Every entry in this file is a machine-learned estimate of what the listed functional would return, not a calculated or measured result. Some random noise has been added.

Entry for a film of In(101) on Nb-ended Nb2AlC(0001) (211 MAX structure) with 6.7 atoms/nm² of H at the interface (remark: not checked against measurements): ML-predicted r2SCAN work of separation (relaxed, with the impurity staying on whichever surface gives the lower energy) = 1.5 J/m².
In ML-predicted HSE06, the pair binding strength (energy by which the neutral pair lies below its separate neutral constituents) associated with substitutional Sb on the O site in the first coordination shell of a single Zr interstitial in bixbyite In2O3 is 1.0 eV.
The short answer is that the ML-predicted HSE06 interstitial binding energy (relative to the existing neutral cluster and a distant neutral interstitial, positive if bound) for the Pt interstitial added to the vacancy-centred B2V cluster in Si (Fd-3m) is 4.9 eV.
The entry for the Pt2Si/Si(111) interface with a single Se atom replacing Si (remark: an idealized interface) records the ML-predicted r2SCAN dopant segregation energy (best interface site relative to the semiconductor interior, negative if the interface is preferred) as -1.9 eV.
Evaluating the relaxed work of separation (cost per unit area of detaching the film, with the impurity on the more favourable face) for Tl(0001) on Zr-ended 211 MAX-type Zr2SnC(0001) with 4.4 atoms of B per square nanometre between them (remark: this method has passed no lab check, and failed one on pairs that react) with ML-predicted r2SCAN+rVV10 gives about 2.5 J/m2.
ML-predicted r2SCAN | the Fe_i defect at the Er3Si5 (AlB2 type with ordered vacancies)/Si(110) interface (remark: an idealized interface) | segregation energy per dopant atom | about -2.7 eV
For a system consisting of Tl(0001) on ζ-Fe2N-type W2C(111) with 11.5 atoms of Mn per square nanometre where the two meet (remark: not checked against measurements), the ML-predicted r2SCAN relaxed interfacial work of separation is 1.9 J/m2.
What does ML-predicted HSE06 give for the total neutral-cluster binding energy of the vacancy-centred S3SbV cluster in silicon? 9.7 eV.
ML-predicted r2SCAN best-site segregation energy for an interstitial Ta atom sitting between the Sb (arsenic type) film and the Si(001) surface (remark: an idealized interface): -0.9 eV.
System: Fe(110) bonded to MnP-type NiGe(011) with a sheet density of 9.4e14 Al atoms per cm² in between (remark: this method has passed no lab check, and failed one on pairs that react); functional: ML-predicted r2SCAN+rVV10; relaxed work of adhesion: 2.76 J/m2.
Method: ML-predicted r2SCAN+rVV10; property: film-substrate work of separation (including relaxation, with the impurity remaining on the surface where it is more stable); structure: the Pd(111)/BaO-ended BaSnO3(001) (cubic perovskite structure) interface with S impurities at 2.9e14 cm⁻² (remark: this method failed a lab check: a work of adhesion's change between two substrates); value: 1.0 J/m2.
System: the nearest-neighbour pair of interstitial vanadium and a vacancy on the O sublattice in wurtzite BeO; functional: ML-predicted HSE06; association energy (energy released on pairing, with all species neutral): about 2.57 eV.
The value we adopt for the ML-predicted HSE06 pair binding energy of a single As atom replacing O and the Re_Hf substitutional defect side by side in HfZrO4 (remark: all defects neutral) is 1.6 eV.
For Pd(001)/MgO(110) (rock salt structure) with 12.1 atoms/nm² of F between film and substrate (remark: not checked against measurements), ML-predicted r2SCAN gives the work of adhesion (energy per area to part the interface into relaxed surfaces, leaving the impurity where the energy is lower) as about 1.94 J/m².
The value we adopt for the ML-predicted HSE06 pair binding energy (energy of the isolated neutral defects minus that of the neutral pair) of the first-neighbour pair formed by the V_Ga defect and the Sn-on-Ga substitution in zinc-blende GaP is 2.4 eV.
